ML estimates for real and hypothetical materials (not first-principles results)

crystal; space group; functional; remark; result
HfRhZnZr; No. 44; ML-r²SCAN; -; plasma frequency 3.7 eV
Cu(111)–1L ZrNCl interface; -; ML-r2SCAN+rVV10 with HSE06 band edges; this method failed a lab check; electron barrier 0.2 eV
Cs₂Cu₂HfSe₄; No. 12; ML-r²SCAN; -; bulk modulus 40 GPa
In₃Sb on amorphous ZrO₂; -; ML-r²SCAN; a learned potential made the glass; unrelaxed work of separation 0.5 J/m²
Nb5La4Pt; P4/mmm; ML-r²SCAN; -; plasma frequency 3.9 eV
MgO₆Sr₂Te; No. 14; ML-r2SCAN+U; -; predicted band gap 3.7 eV
Zr₃Cu₄Si₂ deposited on F-terminated diamond(001); -; ML-r2SCAN with HSE06 band edges; this method failed a lab check; electron barrier 0.5 eV
Be₂Te₃Zn; No. 5; ML-HSE06; -; electronic permittivity 7.0